# Neural-network predictions for known or invented materials (not simulated directly)

When AlO3Sb (space group Cm) is calculated with ML-r2SCAN meta-GGA, the average electron effective mass is 0.61 mₑ.

We ran ML-r2SCAN meta-GGA on CrNaO4Rb (space group P2_1/c) and found that its average electron effective mass is 15.0 mₑ.

We ran ML-r2SCAN+U on Fe3GeLi4O54P12Sc6 (space group P-1) and found that its average electron effective mass is 14.6 mₑ.

When F6MnRb4 (space group R-3c) is calculated with ML-r2SCAN+U, the average electron effective mass is 0.52 mₑ.

We ran ML-r2SCAN, over all directions on AlGa3La4O16Sr4 (space group P1) and found that its average electron effective mass is 0.77 mₑ.

We ran ML-r2SCAN+rVV10 on Cl6Fr2Tc (space group Fm-3m) and found that its average electron effective mass is 4.5 mₑ.

When AsGa2N12Si9 (space group R-3m) is calculated with ML-r2SCAN meta-GGA, the average electron effective mass is 1.47 mₑ.

When Cd2Te3Zn (space group Cc) is calculated with ML-r2SCAN+rVV10, the average electron effective mass is 0.104 mₑ.

We ran ML-r2SCAN meta-GGA on B16PoSe15 (space group Cm) and found that its average electron effective mass is 0.58 mₑ.

When K2PbTe2 (space group P21/c) is calculated with ML-r2SCAN+rVV10, the average electron effective mass is 0.68 mₑ.

We ran ML-r2SCAN+U on AgMnO2 (space group C2/m) and found that its average electron effective mass is 0.94 mₑ.

When Br2ClMnRb (space group R-3m) is calculated with ML-r2SCAN+U+rVV10, the average electron effective mass is 2.8 mₑ.

We ran ML-r2SCAN+rVV10 on H2HgI2Mg (space group C2) and found that its average electron effective mass is 0.51 mₑ.

When CaGa12O19 (space group P6_3/mmc) is calculated with ML-r2SCAN meta-GGA, the average electron effective mass is 0.28 mₑ.

We ran ML-r2SCAN meta-GGA on CrCuO3SeSr2 (space group I-4) and found that its average electron effective mass is 2.59 mₑ.

When Cu3LaTe3 (space group R-3) is calculated with ML-r2SCAN+rVV10, the average electron effective mass is 0.70 mₑ.

We ran ML-HSE06 with spin-orbit coupling where it matters, over all directions on MoO40Ta7TeV7 (space group Cm) (carriers: electrons) and found that its average electron effective mass is 1.57 mₑ.

We ran ML-r2SCAN+rVV10 on C10H8Br2Si2Pb (space group C2/c) and found that its average electron effective mass is 1.30 mₑ.

We ran ML-r2SCAN+rVV10 on RbNa2In3Ge3S12 (space group Pca21) and found that its average electron effective mass is 0.43 mₑ.

When CsF2I (space group R-3m) is calculated with ML-r2SCAN meta-GGA, the average electron effective mass is 0.96 mₑ.

When Cs2HfS2Se (space group Cmcm) is calculated with ML-r2SCAN+rVV10, the average electron effective mass is 0.72 mₑ.

We ran ML-r2SCAN meta-GGA on RbK2HgF6 (space group P21/c) and found that its average electron effective mass is 26.5 mₑ.

We ran ML-r2SCAN+rVV10 on AgGaMg2Se4 (space group I-42m) and found that its average electron effective mass is 0.191 mₑ.

When C11H11N3S2 (space group P-1) is calculated with ML-r2SCAN+rVV10, the average electron effective mass is 5.0 mₑ.